ML-r²SCAN predicts that LiMn7Zn2BO15 (P-6) has an estimated band-gap energy of 0.19 eV.

ML-r²SCAN0 gives Ba3(LuO3)As (P-6m2) an estimated band-gap energy of 2.53 eV.

ML-r²SCAN predicts that Al₂CuLi₅ (R3̄m) has an estimated band-gap energy of 0.00 eV.

ML-r²SCAN predicts that the (10-1) surface of Ba7Ga16PoS16Se16 (P2) has a surface formation energy of 0.41 J/m².

ML-r²SCAN+rVV10 with HSE06 band edges predicts that I4₁/amd BaCu₂O₂(001)/I4̄2d AgGaS₂(101) has a valence band offset ΔEv (positive if lower in the substrate) of 0.45 eV.

ML-r²SCAN gives Al₉Pt₃Sr (R32) a bare plasma frequency ωpl of 3.28 eV.

ML-r²SCAN predicts that AgSc₂NaS₄ (Imma) has a hole effective mass of 0.63 m0.

ML-r²SCAN+rVV10 gives the (112) surface of TlICl4 (I4/mcm) a surface formation energy of 0.18 J/m².

ML-HSE06 gives phosphorus incorporated on the oxygen sublattice (PO) in BaSi₆ON₈ (Imm2) (remark: further charges may be stable) an ε(-/0) − Ev of 2.84 eV.

ML-r²SCAN+rVV10 gives WNbInO₇ (Pnna) an enthalpy of formation of -2.43 eV per atom.

ML-r²SCAN+rVV10 gives the Fm3̄m Th(111)/Amm2 BaTiO₃(010) interface (remark: this method failed a lab check) a work of separation (WoS) of 2.08 J/m².

ML-HSE06 predicts that SnMnSr₅O₉ (P4/mmm) has an estimated band-gap energy of 2.16 eV.